A machine-learned model estimated all of the following values to approximate the stated functional; they are not calculations or measurements. Some random noise has been added.

As for Cr(110)/rock salt-type NbN(110) with H at 10.4 atoms per nm² between film and substrate (remark: not checked against measurements), the relaxed adhesion energy (work per area to split the interface, minimized over which surface keeps the impurity) with estimated r2SCAN comes out at 2.45 J/m².
In estimated r2SCAN+rVV10, the work of separation (relaxed, with the impurity staying on whichever surface gives the lower energy) associated with the Cu(111)-on-shcherbinaite-type V2O5(001) interface carrying 6.1 atoms of Al per square nanometre (remark: this method failed a lab check: a work of adhesion's change between two substrates) is 1.7 J/m².
The estimated r2SCAN+rVV10 relaxed separation work for a film of Pt(111) on Ta3N5(110) (pseudobrookite structure) with B at an areal density of 12.5 nm^-2 at the interface (remark: this method failed its lab check) is about 2.48 J/m².
For reference, the estimated HSE06 neutral complex binding energy for Cu on the Ga sublattice next to an interstitial Co atom in Ga2O3 (C2/m) is 4.86 eV.
Question: For one Cu atom in an interstitial position paired with the F-on-Ge substitution at nearest-neighbour distance in SiGe (F-43m), what is the neutral-pair binding energy in estimated HSE06? Answer: about 2.35 eV.
Applied to one B atom in an interstitial position at the plane of contact between Ti3Ga and Si(111) (remark: an idealized interface), estimated r2SCAN gives the bulk-to-interface segregation energy as -3.11 eV.
Estimated HSE06 | the first-neighbour pair formed by In on the Ge sublattice and S substituting for Si in SiGe, ordered as zinc blende (the real alloy is random) (remark: all defects neutral) | binding energy | 2.4 eV
Evaluating the defect-pair binding energy (all species neutral, positive for attraction) for the first-neighbour pair formed by the Mn interstitial and the Bi_O substitutional defect in α-Al2O3 with estimated HSE06 gives 3.7 eV.
What does estimated r2SCAN give for the best-site segregation energy (interface minus semiconductor interior) of an interstitial Pd atom at the interface between Zr3Cu4Si2 and Si(110) (remark: an idealized interface)? about -2.2 eV.
According to estimated HSE06, the interstitial detachment energy (cost of moving the added interstitial far from the cluster, all species neutral) for an extra F atom between lattice sites held at a vacancy decorated with two In on adjacent substitutional sites in Ge (Fd-3m) equals about 1.5 eV.
Entry for the 1NN complex of one Hf atom in an interstitial position with H on the Ge sublattice in SiGe, ordered as zinc blende (the real alloy is random): estimated HSE06 neutral complex binding energy = about 2.8 eV.
